These calculated values have been blurred a little, so none is exact

At the approximate HSE06 level, the +1 state of F atom at an interstitial site in BN (zinc-blende) (remark: r2SCAN's barrier changed by +0.38 eV from the smaller supercell to the larger, so it may not be converged in the cell's size) shows a long-range migration barrier (in all three dimensions) of 1.93 eV.
At the approximate r2SCAN level, Cr migration by the interstitial mechanism in BAs (F-43m) (zinc-blende, charge 0) (remark: At the highest saddle the closed shell isn't the lowest electronic state; If the spin changes on the way, to 4 unpaired electrons, the barrier in r2SCAN could be as low as 1.86 eV; If the spin changes on the way, to 4 unpaired electrons, the barrier in HSE06 could be as low as 1.51 eV; If the spin changes on the way, to 2 unpaired electrons, the barrier in r2SCAN in the smaller cell could be as low as 2.58 eV) shows a migration barrier (in all three dimensions) of 3.3 eV.
At the approximate r2SCAN level, the +2 state of interstitial Zr atoms in zinc-blende CdTe (unpaired electrons: 2) (remark: The search reached its limit of time before it had tried every likely hop, so a lower path is likelier than usual; If the spin changes on the way, to 0 unpaired electrons, the barrier in r2SCAN could be as low as 0.86 eV) shows a diffusion barrier (in all three dimensions) of 1.05 eV.
At the approximate r2SCAN level, Sc on Zn moving with a neighbouring V_Zn carrying total charge -1 in zinc-blende ZnTe shows a hopping barrier for long-range diffusion (in all three dimensions) of 1.62 eV.
According to approximate HSE06, the +1 state of Cu interstitial in MgO (Fm-3m) (rock-salt) has an energy barrier for diffusion (excluding formation) (in all three dimensions) of 0.22 eV.
According to approximate r2SCAN, diffusing Ru interstitials, q = +1 in zircon, ZrSiO4 (unpaired electrons: 1) (remark: If the spin changes on the way, to 3 unpaired electrons, the barrier in r2SCAN could be as low as 1.00 eV; If the spin changes on the way, to 3 unpaired electrons, the barrier in HSE06 could be as low as 1.02 eV) has a migration barrier (at least along [0 0 1]) of 1.4 eV.
At the approximate r2SCAN level, vacancy-mediated B_C (V_C partner) with charge -1 in diamond (unpaired electrons: 2) shows a migration barrier (in all three dimensions) of 4.16 eV.
At the approximate r2SCAN level, interstitial Ge diffusion in GaP (F-43m) (zinc-blende, charge +2) shows a migration enthalpy (in all three dimensions) of 1.67 eV.
According to approximate r2SCAN, Fe migration by the vacancy mechanism in In2O3 (Ia-3) (bixbyite, on In's site, paired with a vacancy of In, charge -3, unpaired electrons: 5) has a kinetic barrier to long-range diffusion (in all three dimensions) of 1.95 eV.
At the approximate HSE06 level, interstitial Br atoms carrying total charge +1 in GaSb (F-43m) (zinc-blende) (remark: The final single points moved r2SCAN's barrier by -0.14 eV, so it depends on the k-points, or on which electronic state a run finds) shows a rate-limiting migration barrier (in all three dimensions) of 1.02 eV.
At the approximate HSE06 level, K migration by the interstitial mechanism in Si2N2O (Cmc21) (orthorhombic, charge +1) shows a migration barrier (along [0 0 1]) of 1.32 eV.
According to approximate r2SCAN, O interstitial [0] in SiC (3C) (remark: r2SCAN's barrier changed by +0.33 eV from the smaller supercell to the larger, so it may not be converged in the cell's size) has a migration energy (in all three dimensions) of 2.69 eV.